# Predictions of a model fitted to DFT for known or invented materials (not calculations)

CaLaHfB3N6 (space group P-1) by ML-r²SCAN => m_e* 1.19 mₑ
VPd2 in contact with Ga2AsSb(110) by ML-r2SCAN with HSE06 band edges (remark: this method failed a lab check) => electron barrier height 0.17 eV
a-BPCaOx (B:P:Ca = 71:17:12) by ML-r2SCAN+rVV10 (remark: a learned potential made the glass) => dens. 2.27 g/cm³
SrZn4Ag3F12 (space group Im-3) by ML-HSE => predicted electronic band gap 0.00 eV
ordered In0.2Al0.8N (space group I-4), (120) surface plane by ML-r²SCAN => valence band maximum below the vacuum level 5.50 eV
Ag2BeF6 (space group P2/c) by ML-r²SCAN => bulk modulus 46.8 GPa
NaF(100) [Fm-3m]/Sr3P2O8(0001) [R-3m] heterostructure by ML-r2SCAN+rVV10 with HSE06 band edges => valence band offset ΔE_v (positive if lower in Sr3P2O8) -2.48 eV
VAu2 in contact with AlN(10-10) by ML-r2SCAN with HSE06 band edges (remark: this method failed a lab check) => electron barrier height 2.68 eV
a-SiAlPOx (Si:Al:P = 47:45:8) by ML-r2SCAN with HSE06's shift (remark: a learned potential made the glass; this method failed a lab check) => predicted Tauc optical gap 6.53 eV
PtAg2 (space group Fm-3m), (111) surface plane by ML-r²SCAN => work function φ 4.76 eV
a-Ag–Te–Se (10 at.% Ag, 63 at.% Te and 27 at.% Se) by ML-r2SCAN+rVV10 (remark: a learned potential made the glass) => formation energy 0.09 eV atom⁻¹
Cs2Pd3US6 (space group Fmmm), (011) surface plane by ML-r2SCAN+rVV10 => work function φ 4.29 eV
Fe8As15C (space group P1) by ML-r²SCAN => modulus of rigidity 112 GPa
La7Si9GeO27 (space group P21/c) by ML-DD-r2SCANH with spin-orbit coupling => predicted electronic band gap 4.07 eV
Sn3Te2S2 (space group C2/m), (001) surface plane by ML-RPBE => energy of hydrogen adsorption with the revised Perdew–Burke–Ernzerhof (RPBE) functional 0.46 eV
Ga2AsSb channel with an amorphous Ge0.6Al0.4N1.2 dielectric by ML-r2SCAN with hybrid band edges (remark: a learned potential made the glass; this method failed a lab check) => conduction band offset (Ge0.6Al0.4N1.2 relative to Ga2AsSb) 1.12 eV